Machine-learning estimates for known or invented materials (not simulated directly):

At the ML-r²SCAN level, Co2PdRhSr6 (space group #146) shows a plasma frequency of 1.68 eV. According to ML-r2SCAN with HSE06 band edges, a vacant K site in LiKSi10O21 (space group #13) (defect formation energy minimized over growth conditions) (remark: further charges may be stable) has a formation energy with Fermi level in mid gap of -0.04 eV. According to ML-r2SCAN+D3, S0.45Ga0.35Te0.15Ge0.05 glass (remark: a learned potential made the glass) has a predicted gap without tail states of 1.79 eV. According to ML-RPBE, the Rh2Ru2Ir2GaMg(001) surface (space group #44) has an adsorption energy of H by RPBE of -0.51 eV. According to ML-r²SCAN, the interface between Sc5Si3 and Ga2AsP (001) has an interface energy of -0.55 J/m². According to ML-r²SCAN, the BeLi2O2(011) surface (space group #14) has an ionization energy of 4.78 eV. According to ML-r²SCAN, TaPrNaKO5 (space group #129) (calculated at 300 K) has an isotopically pure lattice thermal conductivity of 2.74 W/(m K). According to ML-r²SCAN, a neutral vacant C site in C17H12N2 (space group #2) (carbon-rich environment) has a formation energy of 0.13 eV. According to ML-r2SCAN+rVV10, cubic LaRu2 (111) with a delafossite PtCoO2 (0001) overlayer (remark: this method failed a lab check) has a work of separation of 4.82 J/m². According to ML-r²SCAN, Co6MgAs4 (space group #187) has a shear modulus of 75 GPa. At the ML-r²SCAN level, AgPZnAl (space group F-43m) shows a predicted band gap of 0.00 eV. According to ML-r²SCAN, the Co2Fe2In13Gd6(110) surface (space group #67) has a surface energy of 1.01 J/m2. According to ML-r²SCAN, ZnGeSb2 (space group P-4m2) has a formation energy of -0.01 eV/atom. According to ML-r²SCAN, As0.42Ta0.32Ge0.26 glass (remark: a learned potential made the glass) has a static dielectric constant of 19.0. According to ML-HSE, Sn2Ag12Fe4S17 (space group #7) has a predicted band gap of 0.63 eV. According to ML-r2SCAN+rVV10 with HSE06 band edges, cubic CaSe (100)/α-Ge3N4 (10-10) has a valence offset (film less substrate) of 0.81 eV. According to ML-r²SCAN, the AlTaTiC(0001) surface (space group #164) has a surface energy of 2.38 J/m2. At the ML-r2SCAN+rVV10 level, Pb(111) on LiF(001) (rock salt structure) (remark: this method failed a lab check) shows a work of separation of 0.25 J/m². According to ML-r²SCAN, HfCuTlS3 (space group #11) has a bulk modulus of 41.2 GPa. At the ML-r2SCAN, quasi-harmonic to first order level, GeAl3 (space group Pm-3m) shows a mean linear thermal expansion at 300 K by r2SCAN of 23.2 10⁻⁶/K. At the ML-r²SCAN level, Ga6CaBa6N14 (space group #15) shows a shear modulus of 43.8 GPa. At the ML-r²SCAN level, the MgY2La(010) surface (space group #71) shows a work function of 3.22 eV. According to ML-r2SCAN and HSE06, Bi2GaO4I (space group #123) has an electronic permittivity of 5.97. At the ML-r²SCAN level, MgIn2O4 (space group Fd-3m) shows an electronic permittivity of 3.66.